Approximate values: calculated results with some random noise added.

Q: What is the approximate r²SCAN+rVV10 with HSE06 band edges hole barrier from the bottom layer into the top layer for 1L-MoxW1−xTe2 (x = 0.5)/1L-WSe2 (remark: this method failed a lab check: barrier for holes)? A: 0.0 eV.
In the approximate r²SCAN+rVV10 with HSE06 band edges description of 1L-MoTeSe/1L-SnS2 (remark: this method failed a lab check: barrier for holes), the hole barrier from the bottom layer into the top layer is about -1.26 eV.
Our approximate r²SCAN+rVV10 with HSE06 band edges estimate of the hole barrier from the bottom layer into the top layer for 1L-Bi2Se3/1L-PtSe2 (remark: this method failed a lab check: barrier for holes) is about -0.25 eV.
For a system consisting of 1L-CdCl2/1L-GaS (remark: this method failed a lab check: barrier for holes), the approximate r²SCAN+rVV10 with HSE06 band edges hole barrier from the bottom layer into the top layer is about 2.37 eV.
When 1L-MgBr2/1L-SnS2 (remark: this method failed a lab check: barrier for holes) is treated with approximate r²SCAN+rVV10 with HSE06 band edges, the hole barrier from the bottom layer into the top layer is about 1.26 eV.
Next is 1L-ZrSe2/1L-GaSe (remark: this method failed a lab check: barrier for holes), where approximate r²SCAN+rVV10 with HSE06 band edges puts the hole barrier from the bottom layer into the top layer at about -0.30 eV.
The hole barrier from the bottom layer into the top layer that approximate r²SCAN+rVV10 with HSE06 band edges assigns to 1L-Cu2WS4/1L-phosphorene (remark: this method failed a lab check: barrier for holes) is 0.96 eV.
The short answer is that the approximate r²SCAN+rVV10 with HSE06 band edges hole barrier from the bottom layer into the top layer for arsenene on ZrNI (remark: this method failed a lab check: barrier for holes) is about 0.0 eV.
For 1L-MoTeSe/1L-ZrSSe (remark: this method failed a lab check: barrier for holes), the hole barrier from the bottom layer into the top layer at the approximate r²SCAN+rVV10 with HSE06 band edges level of theory is about 0.22 eV.
Approximate r²SCAN+rVV10 with HSE06 band edges predicts the hole barrier from the bottom layer into the top layer for BiBrTe on BiTeBr (remark: this method failed a lab check: barrier for holes) to be -0.61 eV.
Applied to 1L-YOI/1L-WS2 (remark: this method failed a lab check: barrier for holes), approximate r²SCAN+rVV10 with HSE06 band edges gives the hole barrier from the bottom layer into the top layer as 1.4 eV.
